Note: every value here is a machine-learned estimate of the named method's result; none was calculated or measured. Some random noise has been added.

The predicted neutral-pair binding energy for substitutional Cr on the Ga site adjacent to substitutional Se on the As site in InGaAs2 (P-4m2), using ML-HSE06, is 0.32 eV.
Using ML-HSE06, we find that the pair binding energy (neutral charge states, negative if unbound) for a defect pair in 3C-SiC with an interstitial Pt atom next to one Fe atom in an interstitial position is 2.7 eV.
As for AlAs (F-43m) containing the Al vacancy and an extra Fe atom between lattice sites as nearest neighbours, the pairing energy (isolated neutral defects minus neutral pair, positive if bound) with ML-HSE06 comes out at 3.9 eV.
When N substituting for O and substitutional Si on the O site in adjacent positions in the Hf0.5Zr0.5O2 in hafnia's polar orthorhombic form, with Hf and Zr in alternate (001) planes lattice (remark: all defects neutral) is treated with ML-HSE06, the pairwise binding energy is 1.4 eV.
For α-Al2O3 with a single Sc atom replacing Al sitting right next to interstitial Mn (remark: all defects neutral), the pair binding energy at the ML-HSE06 level of theory is 1.1 eV.
This section concerns BN (P63/mmc) with the Zr-on-B substitution sitting right next to the S_N substitutional defect, whose neutral-state binding energy in ML-HSE06 is about 2.1 eV.
